Compound & Symmetry & Theory & m$_e$* [m_e] \\
\hline
NaInSb$_3$As & No. 62 & ML-r²SCAN & 0.20 \\
monoclinic Ge₃H₃F₃LiNO₃Se & P2₁/c & ML-r²SCAN+rVV10 & 1.2 \\
Sb$_4$IrAu$_3$Se$_7$ & No. 186 & ML-r²SCAN+rVV10 & 0.4 \\
Na$_4$Mn$_5$O$_{12}$ & No. 5 & ML-r²SCAN & 4 \\
K$_4$HF$_3$ & No. 221 & ML-r²SCAN & 0.9 \\
Rb$_2$PbMnCl$_6$ & No. 36 & ML-r²SCAN+U+rVV10 & 1.5 \\
ScSeCl & No. 59 & ML-r²SCAN+rVV10 & 1.4 \\
In$_4$SnTe$_7$ & No. 7 & ML-r²SCAN+rVV10 & 0.4 \\
NbSe$_2$Br$_2$ & No. 12 & ML-r²SCAN+rVV10 & 1.1 \\
BaMgGeSeO$_2$ & No. 5 & ML-r²SCAN & 0.9 \\
SrTe$_3$O$_8$ & No. 15 & ML-r²SCAN & 0.9 \\
SrLaCuInO$_5$ & No. 8 & ML-r²SCAN & 1.1 \\